# Values estimated by a neural network for real and hypothetical materials (not first-principles results)

When the junction between CdxMg1−xTe (x = 0.8125) and CdxMg1−xTe (x = 0.5625), coherently strained to (001)-oriented CdTe is calculated with ML-HSE06 with spin–orbit coupling, the estimated band gap of the first layer is 1.5 eV.
When the junction between AlxGa1−xN (x = 0.125) and In0.1875Al0.3125Ga0.5N, coherently strained to (0001)-oriented GaN is calculated with ML-HSE06 with spin–orbit coupling, the estimated band gap of the first layer is 3.5 eV.
We ran ML-HSE06 with spin–orbit coupling on the junction between ZnxCd1−xSe (x = 0.1875) and HgSe, coherently strained to (001)-oriented InP and found that its estimated band gap of the first layer is 1.5 eV.
We ran ML-HSE06 with spin–orbit coupling on In0.6875Al0.25Ga0.0625P/In0.3125Al0.6875P on InP(001) and found that its estimated band gap of the first layer is 1.7 eV.
We ran ML-HSE06 with spin–orbit coupling on the junction between InxGa1−xAs (x = 0.375) and In0.25Ga0.75As0.3125Sb0.6875, coherently strained to (001)-oriented GaSb and found that its estimated band gap of the first layer is 0.23 eV.
When the junction between InxGa1−xAs (x = 0.9375) and AlSb, coherently strained to (110)-oriented GaSb is calculated with ML-HSE06 with spin–orbit coupling, the estimated band gap of the first layer is 0.22 eV.
When the junction between AlxGa1−xN (x = 0.5625) and InxAl1−xN (x = 0.0625), coherently strained to (10−10)-oriented GaN is calculated with ML-HSE06 with spin–orbit coupling, the estimated band gap of the first layer is 4.0 eV.
We ran ML-HSE06 with spin–orbit coupling on In0.4375Ga0.5625As0.1875P0.8125/Al0.25Ga0.75Sb on GaSb(001) and found that its estimated band gap of the first layer is 0.51 eV.
When the junction between GaP1−xSbx (x = 0.625) and AlxGa1−xSb (x = 0.875), coherently strained to (001)-oriented GaAs is calculated with ML-HSE06 with spin–orbit coupling, the estimated band gap of the first layer is 0.9 eV.
We ran ML-HSE06 with spin–orbit coupling on the junction between MgS0.5625Se0.1875Te0.25 and Cd0.375Mg0.625S0.9375Se0.0625, coherently strained to (001)-oriented MgS0.3125Se0.6875 and found that its estimated band gap of the first layer is 3.1 eV.
We ran ML-HSE06 with spin–orbit coupling on GaSb/In0.875Al0.0625Ga0.0625As on In0.1875Al0.8125Sb(001) and found that its estimated band gap of the first layer is 0.35 eV.
When GaAs0.5625P0.4375/In0.5Al0.5As0.8125P0.1875 on InP(001) is calculated with ML-HSE06 with spin–orbit coupling, the estimated band gap of the first layer is 0.8 eV.